Surrogate-model predictions

Cs(110) [Im$\bar{3}$m]/Ag(100) [Fm$\bar{3}$m] junction by surrogate r²SCAN+rVV10 -> work of separation 0.76 J/m²
Pm-3m NbRh3(100) on Fm-3m BaO(100) by surrogate r²SCAN+rVV10 (remark: this method failed a lab check: work of separation) -> work of separation 2.35 J/m²
Rh(110) [Fm$\bar{3}$m]/Dy$_{2}$O$_{2}$Te(101) [I4/mmm] junction by surrogate r²SCAN+rVV10 (remark: this method failed a lab check: work of separation) -> work of separation 1.9 J/m²
I4/mmm Y2BiO2(103) on Fm-3m RbI(100) by surrogate r²SCAN+rVV10 (remark: this method failed a lab check: work of separation) -> work of separation 0.3 J/m²
Pm-3m VRh3(111) on P-3m1 HfTe2(0001) by surrogate r²SCAN+rVV10 -> work of separation 1.34 J/m²
P42/mnm V8N(110) on Fm-3m PbSe(100) by surrogate r²SCAN+rVV10 (remark: this method failed a lab check: work of separation) -> work of separation 2.62 J/m²
MgGeAs$_{2}$(100) [I$\bar{4}$2d]/InN(11$\bar{2}$0) [P6$_{3}$mc] junction by surrogate r²SCAN+rVV10 -> work of separation 1.65 J/m²
Ti$_{3}$Al(0001) [P6$_{3}$/mmc]/WSe$_{2}$(0001) [P6$_{3}$/mmc] junction by surrogate r²SCAN+rVV10 (remark: this method failed a lab check: work of separation) -> work of separation 1.2 J/m²
CaF$_{2}$(111) [Fm$\bar{3}$m]/Lu$_{2}$Si$_{2}$O$_{7}$(010) [C2/m] junction by surrogate r²SCAN+rVV10 -> work of separation 1.13 J/m²
RbNdO$_{2}$(0001) [R$\bar{3}$m]/KCuO$_{2}$(110) [Cmcm] junction by surrogate r²SCAN+rVV10 -> work of separation 0.73 J/m²
SnTe(100) [Fm$\bar{3}$m]/Cu$_{2}$CdGeTe$_{4}$(001) [I$\bar{4}$2m] junction by surrogate r²SCAN+rVV10 -> work of separation 0.53 J/m²
Hf$_{2}$Si(001) [I4/mcm]/CoSi$_{2}$(111) [Fm$\bar{3}$m] junction by surrogate r²SCAN+rVV10 -> work of separation 4.15 J/m²
Ag$_{2}$ZnSiS$_{4}$(010) [Pc]/Cu$_{3}$PSe$_{4}$(010) [Pmn2$_{1}$] junction by surrogate r²SCAN+rVV10 -> work of separation 0.75 J/m²
ZnSnP$_{2}$(110) [I$\bar{4}$2d]/SrCN$_{2}$(01$\bar{1}$2) [R$\bar{3}$m] junction by surrogate r²SCAN+rVV10 -> work of separation 0.96 J/m²
W$_{2}$C(010) [Pbcn]/YGe(010) [Cmcm] junction by surrogate r²SCAN+rVV10 -> work of separation 3.31 J/m²
ScPO$_{4}$(100) (zircon structure)–Pb(001) interface by surrogate r²SCAN+rVV10 (remark: this method failed a lab check: a work of adhesion's change between two substrates) -> work of separation 0.37 J/m²
TmIn$_{3}$(100) [Pm$\bar{3}$m]/MoB(001) [I4$_{1}$/amd] junction by surrogate r²SCAN+rVV10 -> work of separation 2.89 J/m²
Cu$_{2}$GeTe$_{3}$(010) [Imm2]/V$_{8}$N(100) [P4$_{2}$/mnm] junction by surrogate r²SCAN+rVV10 -> work of separation 2.61 J/m²
Pm-3m Ba3SnO(100) on Pnma CoB(210) by surrogate r²SCAN+rVV10 -> work of separation 2.11 J/m²
CoSi(110) (FeSi structure)–Sr(001) interface by surrogate r²SCAN+rVV10 (remark: this method has passed no lab check, and failed one on pairs that react) -> work of separation 1.94 J/m²
Sc$_{5}$Ge$_{3}$(0001) [P6$_{3}$/mcm]/CdS(0001)A [P6$_{3}$mc] junction by surrogate r²SCAN+rVV10 (remark: this method failed a lab check: work of separation) -> work of separation 2.19 J/m²
TaC(100) [Fm$\bar{3}$m]/LaTaO$_{4}$(100) [P2$_{1}$/c] junction by surrogate r²SCAN+rVV10 (remark: this method failed a lab check: work of separation) -> work of separation 0.89 J/m²
I41md NbAs(001) on Fm-3m Na2Te(110) by surrogate r²SCAN+rVV10 (remark: this method failed a lab check: work of separation) -> work of separation 1.13 J/m²
TbHg(110) [Pm$\bar{3}$m]/Pd(111) [Fm$\bar{3}$m] junction by surrogate r²SCAN+rVV10 -> work of separation 3.76 J/m²